ML estimates for known or invented materials (not simulated directly).

ML-r²SCAN+rVV10 run on orthorhombic Ag2Te3 (Fdd2, #43) finished: reflectance (650 nm) = 52 %
ML-DFT (r2SCAN) run on SrAgZnGa2 (I-4m2) finished: reflectance (650 nm) = 57 %
ML-DFT (r2SCAN) run on monoclinic Ir2NiB2 (P2_1/m, #11) finished: reflectance (650 nm) = 55 %
ML-DFT (r2SCAN) run on orthorhombic Zn3AgLa3 (Imm2, #44) finished: reflectance (650 nm) = 67 %